## MgIn2SiO4 (Cm)
ML-r²SCAN results
effective hole mass: 0.6 m0

## La1 O6 Os1 Ti1 (P312)
ML-r²SCAN results
effective hole mass: 6 m0

## Ca12 Cd3 S10 Se5 (Pmn2₁)
ML-r²SCAN results
effective hole mass: 0.9 m0

## F3 Sn1 Tl1 (R3̄)
ML-r2SCAN+rVV10 results
effective hole mass: 1.7 m0

## Al2 As4 Ba7 Ge1 P4 (P4₂/nmc)
ML-r2SCAN+rVV10 results
effective hole mass: 0.9 m0

## Ge1 Mn1 O4 (C2/m)
ML-r2SCAN+rVV10 results
effective hole mass: 2.9 m0

## Np2 Rb2 Te6 Zr1 (C2/m)
ML-r2SCAN+rVV10 results
effective hole mass: 1.0 m0

## C2 Ca1 N2 O2 (R3c)
ML-r²SCAN results
effective hole mass: 4 m0